Estimated by a model fitted to DFT

compound & system & functional & remark & result \\
\hline
silicon & nearest-neighbour configuration of an interstitial Cr atom and a vacancy left by a missing Si atom & estimated HSE06 & shallow levels aren't counted & ε(0/-1) − E_V 0.75 eV \\
polar orthorhombic HfO2 & Sr_Hf-F_i complex & surrogate HSE06 & - & binding energy (positive if they attract) (Sr_Hf(0) + F_i(0) → Sr_Hf–F_i(0)) 1.5 eV \\
hexagonal GeO2 & Al at a Ge site paired with an I atom occupying an O site & ML-predicted HSE06 & - & binding energy associated with Al_Ge(0) + I_O(+1) → Al_Ge–I_O(+1) 1.73 eV \\
4H-SiC & O_i defect directly beside the Sc_C substitutional defect & surrogate HSE06 & - & energy lowering upon pairing, Sc_C(+1) + O_i(0) → Sc_C–O_i(+1) 1.99 eV \\